Neural-network predictions for possibly hypothetical materials (not first-principles results)

* film of BaMg2Bi2(0001) (P-3m1) on CaMg2N2(0001) (P-3m1): ML-r²SCAN+rVV10 (remark: this method failed a lab check) work of interfacial separation 0.92 J m-2
* Au2ZrAsB (P4/nmm): ML-r²SCAN+rVV10 ΔH_f -0.36 eV/atom
* Nb2SiCAs2 (P-4m2): ML-DFT-r2SCAN predicted VBM–CBM gap 0.00 eV
* PbHg2InCs4 (Cmcm): ML-DFT-r2SCAN electronic part of the relative permittivity (ε_el) 10.0
* Cd9Ag2Pd4 (C2/m), (11-1) surface: ML-r²SCAN+rVV10 surface energy 1.12 J m-2
* V4AlFe3O16 (C2): ML-r²SCAN+U, with HSE06's ε∞ static k value 14.5
* TiCu on F-terminated diamond(001): ML-r²SCAN with HSE06 band edges (remark: this method failed a lab check) φ_Bn 0.67 eV
* CdS/InxAl1−xAs (x = 0.25) interface grown on InP(001): ML-HSE06 + spin-orbit coupling (remark: this method failed a lab check) CBO (In0.25Al0.75As relative to CdS) 0.88 eV
* AuNa2O2 (I4/mmm): ML-DFT-r2SCAN elastic shear modulus 23.8 GPa
* interface between Sn(100) and Ta2O5(111): ML-r²SCAN+rVV10 with HSE06 band edges φ_Bn 0.98 eV
* crystalline Zr3TaN4 on amorphous ZrO2: ML-DFT-r2SCAN (remark: a learned potential made the glass; this method failed a lab check) eWF 3.73 eV
* magnesium telluride (MgTe) (P63/mmc), (11-22)-oriented surface: ML-r²SCAN+rVV10 surface energy 0.57 J m-2
* Cu3PSe2S2 (Pmn21), Mg on Cu's site: an ML model of the study of a defect (r²SCAN, against HSE06's band edges) (remark: further charges may be stable) defect formation energy (DFE) with E_F at the center of the band gap, under defect-favoring growth conditions 1.20 eV
* AsH16Se2N3 (P21): ML-DFT-r2SCAN m_e* 0.82 mₑ
* MgAgAsO4 (I-4), W_Mg: ML-r²SCAN with HSE06 band edges (remark: further charges may be stable) (0/+) thermodynamic transition level above the valence band edge 2.79 eV
* LaB2O3As (P-1): ML-DFT-r2SCAN K_0 71 GPa